Surrogate-model predictions

AlAs (aluminum arsenide), complex formed by a substitutional Mn impurity at the Al site and a substitutional Li impurity at the Al site
functional: ML-HSE06
remark: shallow levels aren't counted
transition level above valence band (0/-1): 0.38 eV